ML-r2SCAN shifted to the HSE06 gap predicts that CaBi2PdO6 in P21 has a direct absorption coefficient at 589 nm of 0.0 per μm.